ordered AlAs0.8P0.2 (space group P21) was studied in ML-r2SCAN, where its r2SCAN gap without the coupling equals 1.9 eV.

Cu4MgS8Sn2Zn (space group P-4) was studied in ML-r2SCAN, where its r2SCAN gap without the coupling equals 0.5 eV.

B2La3Mo3O18Rh (space group P21/c) was studied in ML-r2SCAN, where its r2SCAN gap without the coupling equals 2.2 eV.

GeMg3O (space group Pnma) was studied in ML-r2SCAN, where its r2SCAN gap without the coupling equals 0.4 eV.

Within ML-r2SCAN, Br5ClCs2Sn (space group I4mm) is found to have a r2SCAN gap without the coupling of 1.8 eV.

As2CsMg2Rb (space group P4mm) was studied in ML-r2SCAN, where its r2SCAN gap without the coupling equals 1.6 eV.

Cu6Sb8Sc3Y3 (space group I-43d) was studied in ML-r2SCAN, where its r2SCAN gap without the coupling equals 0.3 eV.

Within ML-r2SCAN, lithium guanidinate (CH4LiN3) (space group P21/c) is found to have a r2SCAN gap without the coupling of 4.8 eV.

Within ML-r2SCAN, HfK2S6Y2 (space group C2/m) is found to have a r2SCAN gap without the coupling of 2.5 eV.

Within ML-r2SCAN, Ba3Cu2Mg2P4 (space group P-3m1) is found to have a r2SCAN gap without the coupling of 0.3 eV.

H5N5O2 (space group P21/c) was studied in ML-r2SCAN, where its r2SCAN gap without the coupling equals 4.6 eV.

KRb2ZnF5 (space group Immm) was studied in ML-r2SCAN, where its r2SCAN gap without the coupling equals 5.1 eV.

cadmium metatantalate (CdTa2O6) (space group Pnma) was studied in ML-r2SCAN, where its r2SCAN gap without the coupling equals 3.6 eV.

Ag3LiSe12Te2Zr2 (space group Fm-3m) was studied in ML-r2SCAN, where its r2SCAN gap without the coupling equals 0.4 eV.

Within ML-r2SCAN, strontium borophosphate (SrBPO5) (space group P3121) is found to have a r2SCAN gap without the coupling of 6.3 eV.

Cs2HgK2Sb2 (space group R-3m) was studied in ML-r2SCAN, where its r2SCAN gap without the coupling equals 1.2 eV.

Bi2Sn3Se6 (space group Pnnm) was studied in ML-r2SCAN, where its r2SCAN gap without the coupling equals 0.5 eV.

Within ML-r2SCAN, CsI6LaTl2 (space group R3) is found to have a r2SCAN gap without the coupling of 3.2 eV.

Within ML-r2SCAN, H2O8S2Zn (space group Pm) is found to have a r2SCAN gap without the coupling of 5.7 eV.

F5HfNaORb2 (space group I4mm) was studied in ML-r2SCAN, where its r2SCAN gap without the coupling equals 5.7 eV.

Within ML-r2SCAN, Ac2Se3 (space group P-3c1) is found to have a r2SCAN gap without the coupling of 2.6 eV.

YCuSe2 (space group P-421m) was studied in ML-r2SCAN, where its r2SCAN gap without the coupling equals 1.3 eV.

Within ML-r2SCAN, F10H12N2Si4Th2 (space group P21/c) is found to have a r2SCAN gap without the coupling of 5.1 eV.

Within ML-r2SCAN, ZnLaReN4 (space group P21/m) is found to have a r2SCAN gap without the coupling of 2.3 eV.